FeThO (iron thorium oxide) (space group P2_1/c), (0 0 1) facet, from the bulk band edges by ML-r2SCAN → VBM depth below vacuum 2.99 eV
Cd2GeN4Sn (space group Pmn2_1), (1 1 0) facet, from the bulk band edges by ML-r2SCAN → VBM depth below vacuum 4.99 eV
LiAg2SbSeS3 (space group Pmn21), (010) surface, from the bulk band edges by ML-r2SCAN+rVV10 → VBM depth below vacuum 5.71 eV
EuSb3Sr7Te21 (space group P2_12_12_1), (0 1 1) facet, from the bulk band edges by ML-r2SCAN+rVV10 → VBM depth below vacuum 4.82 eV